Estimates for ideal, clean interfaces

Calculations on the LaPO4 (010)/Pt (001) interface with estimated r2SCAN+rVV10 (remark: this method failed a lab check: a work of adhesion's change between two substrates) yield a W_sep of 0.76 J/m2. With estimated r2SCAN+rVV10, we obtain for the Ti-terminated Ti2SC (0001)/W (110) interface (remark: this method has passed no lab check, and failed one on pairs that react) a W_sep of 4.99 J/m2. With estimated r2SCAN+rVV10, we obtain for the K2PtCl4 (001)/PbSe (100) interface a W_sep of 0.22 J/m2. With estimated r2SCAN+rVV10, we obtain for the δ-NbN (100)/Cu3Au (110) interface a W_sep of 1.99 J/m2. With estimated r2SCAN+rVV10, we obtain for the Pd (111)/AgAlTe2 (101) interface (remark: this method failed a lab check: work of separation) a W_sep of 2.23 J/m2. With estimated r2SCAN+rVV10, we obtain for Fm-3m YP(100) on Pm-3m NbRh3(100) a W_sep of 3.6 J/m2. Calculations on the Nb3B4 (001)/ZnSiO3 (100) interface with estimated r2SCAN+rVV10 (remark: this method failed a lab check: work of separation) yield a W_sep of 2.25 J/m2. With estimated r2SCAN+rVV10, we obtain for the VNi3 (001)/In2Ge2O7 (010) interface (remark: this method failed a lab check: work of separation) a W_sep of 2.82 J/m2. Calculations on the Nb5Te4 (100)/Nb3Te4 (10-10) interface with estimated r2SCAN+rVV10 yield a W_sep of 1.13 J/m2. Calculations on P-3m1 ZrTe2(0001) on R-3m RbHoS2(0001) with estimated r2SCAN+rVV10 (remark: this method failed a lab check: work of separation) yield a W_sep of 0.29 J/m2. With estimated r2SCAN+rVV10, we obtain for Fm-3m Co2FeSi(111) on R-3c TeO3(10-11) (remark: this method failed a lab check: work of separation) a W_sep of 4.82 J/m2. With estimated r2SCAN+rVV10, we obtain for P63/m Nb3Se4(10-10) on Pm-3m LaMg(110) a W_sep of 1.66 J/m2. With estimated r2SCAN+rVV10, we obtain for the WSi2 (110)/V3S (110) interface a W_sep of 3.83 J/m2. With estimated r2SCAN+rVV10, we obtain for P4/mmm Sr2Nb5O9(001) on Cmme Pb2OClF(010) (remark: this method failed a lab check: work of separation) a W_sep of 0.8 J/m2. Calculations on the AgLaOS (001)/Ge3N4 (10-10) interface with estimated r2SCAN+rVV10 yield a W_sep of 1.84 J/m2. Calculations on Pm-3m TiTc(100) on Fm-3m Mg2Si(110) with estimated r2SCAN+rVV10 (remark: this method failed a lab check: work of separation) yield a W_sep of 3.39 J/m2. Calculations on the ZrW2 (110)/Pt (110) interface with estimated r2SCAN+rVV10 yield a W_sep of 6.89 J/m2. With estimated r2SCAN+rVV10, we obtain for the bcc W (100)/AgScSe2 (10-10) interface (remark: this method failed a lab check: work of separation) a W_sep of 2.64 J/m2. Calculations on the PtGeSe (010)/SnF3 (110) interface with estimated r2SCAN+rVV10 yield a W_sep of 0.31 J/m2. With estimated r2SCAN+rVV10, we obtain for the LiZn (100)/Co2MnSn (100) interface a W_sep of 3.63 J/m2. With estimated r2SCAN+rVV10, we obtain for the Zr5Ge3 (10-10)/MgSiAs2 (110) interface (remark: this method failed a lab check: work of separation) a W_sep of 2.46 J/m2. With estimated r2SCAN+rVV10, we obtain for the TiSi2 (001) (Cmcm)/V3S (101) interface a W_sep of 3.2 J/m2. Calculations on the rhombohedral Al2O3 (0001)/BaPbO3 (121) interface with estimated r2SCAN+rVV10 yield a W_sep of 1.54 J/m2. Calculations on the Nb (110)/InGaAs2 (100) [zincblende (110)] interface with estimated r2SCAN+rVV10 (remark: this method failed a lab check: work of separation) yield a W_sep of 2.59 J/m2.